formula & space group & method & bulk modulus K [GPa] \\
\hline
hexagonal TiIn8Fe3Ni4S20 & P-6m2, hexagonal & ML-r²SCAN & 75 \\
Mg3SnP2Se2 & Pmc21 & ML-r²SCAN & 53 \\